Machine-learning estimates, not calculations

crystal; symmetry; system; method; remark; position of the +1/0 level above the VBM [eV]
quartz (SiO2); P3221; K_Si-Cu_i pair; estimated HSE06; shallow levels aren't counted; 2.04